# Machine-learning estimates for materials that may not exist (not first-principles results)

largely disordered Cr3Ti on amorphous ZrO2 was studied in ML-DFT-r2SCAN (remark: a learned potential made the glass; this method failed a lab check), where its effective gate work function φ_m,eff equals 3.72 eV.
Within ML-r2SCAN+rVV10, Mg3AsPSe6 (P-1, #2) is found to have a conduction-band effective mass of 0.70 m0.
Within ML-DFT-r2SCAN, Mn2Ga4Cu2BPt12 (Pmm2, #25) is found to have an estimated band gap of 0.00 eV.
A neutral vacancy on the Ta sublattice (V_Ta) in Zr2Ta3Si (P6_3/mmc, #194) (Ta-rich) was studied in ML-DFT-r2SCAN, where its defect formation energy equals 2.57 eV.
Within ML-r2SCAN with HSE06 band edges, Au2Ga on AlGaN2(000-1) (remark: this method failed a lab check) is found to have a Schottky barrier to the conduction band of 2.25 eV.
monolayer SnSe2 on Y(0001) was studied in ML-r2SCAN+rVV10 with HSE06 band edges (remark: this method failed a lab check), where its Schottky barrier to the conduction band equals 0.27 eV.
Mn migration by the vacancy mechanism in Gd2Mn3Ga2O12 (P21) (charge: 2, path: the easiest) was studied in ML-HSE06 on a learned potential's paths, where its diffusion barrier equals 2.62 eV.
Within ML-DFT-HSE06, Ni replacing Zn (Ni_Zn) in AgCuZnSiTe4 (I-4, #82) (remark: further charges may be stable) is found to have a charge-state transition level (0/-1) referenced to the VBM of 0.57 eV.